Neural-network predictions for materials that may not exist:

- Ba2Ge3O8 in P21, (100) surface: an ML model of the study of adsorption in HSE06 (starting from r²SCAN's structures) DFT-HSE06 adsorption energy of atomic fluorine 1.21 eV
- VSbS in P2$_{1}$3, #198, (110) facet: ML-RPBE O adsorption energy (RPBE) -0.35 eV
- Mo4RuAs4 in I4/m, (110) surface: an ML model of the study of adsorption in HSE06+D4 (starting from r²SCAN+rVV10's structures) O* adsorption energy ΔE$_{ads}$ (hybrid DFT, HSE06+D4) 0.25 eV
- titanium aluminum nitride (Ti$_{2}$AlN) in R$\bar{3}$m, #166, (10$\bar{1}$4) facet: ML-BEEF-vdW, on RPBE's structures BEEF-vdW carbon adsorption energy E$_{ads}$ 1.28 eV